Surrogate-model predictions

Within ML-predicted r2SCAN+rVV10, the Sr-terminated strontium zirconate (010)/nickel (001) interface (remark: this method failed a lab check: a work of adhesion's change between two substrates) is found to have a work of interfacial separation per unit area of 1.4 J m-2. Within ML-predicted r2SCAN+rVV10, the lead tungstate (001)/osmium (0001) interface (remark: this method failed a lab check: a work of adhesion's change between two substrates) is found to have a work of interfacial separation per unit area of 1.1 J m-2. Within ML-predicted r2SCAN+rVV10, P6222 NbSi2(0001) on P63/mmc Ti2GaN(0001) is found to have an interface separation energy of 4.9 J m-2. Within ML-predicted r2SCAN+rVV10, the CsCl-type PrCd (110)/cubic germanium (100) interface (remark: this method failed a lab check: work of separation) is found to have an interface separation energy of 2 J m-2. Within ML-predicted r2SCAN+rVV10, the orthorhombic Sr2SnS4 (100)/tetragonal RuIn3 (101) interface is found to have an interface separation energy of 1.1 J m-2. Within ML-predicted r2SCAN+rVV10, the tetragonal magnesium fluoride (101)/orthorhombic barium germanate (001) interface is found to have an interface separation energy of 1 J m-2. Within ML-predicted r2SCAN+rVV10, P21/m TaSe3(001) on Pm-3m ScPt3(110) is found to have an interface separation energy of 2.1 J m-2. C2/c Pd5B2(100) on P42/n Hf3Ge(110) was studied in ML-predicted r2SCAN+rVV10, where its interface separation energy equals 4.6 J m-2. Within ML-predicted r2SCAN+rVV10, the rhombohedral trinickel diselenide (10-11)/perovskite Ti3AlC (100) interface is found to have an interface separation energy of 3.1 J m-2. the orthorhombic palladium diselenide (001)/cubic magnesium aluminate (100) interface was studied in ML-predicted r2SCAN+rVV10, where its interface separation energy equals 0.5 J m-2. Within ML-predicted r2SCAN+rVV10, the hexagonal pentatitanium trisilicide (10-10)/B2 TbMg (110) interface is found to have an interface separation energy of 2.7 J m-2. the rhombohedral bismuth (0001)/cubic tetrairon nitride (111) interface was studied in ML-predicted r2SCAN+rVV10, where its interface separation energy equals 2 J m-2. Within ML-predicted r2SCAN+rVV10, the fcc copper (111)/cubic TiRu (110) interface is found to have an interface separation energy of 3.8 J m-2. Within ML-predicted r2SCAN+rVV10, the α-Ti3AlC2 (0001)/tetragonal TiGa3 (112) interface is found to have an interface separation energy of 3.8 J m-2. Ca(001) on Al-ended Ta2AlC(0001) (211 MAX structure) was studied in ML-predicted r2SCAN+rVV10 (remark: this method has passed no lab check, and failed one on pairs that react), where its work of interfacial separation per unit area equals 1.8 J m-2. the fcc copper (110)/orthorhombic platinum silicide (100) interface was studied in ML-predicted r2SCAN+rVV10, where its interface separation energy equals 3.3 J m-2.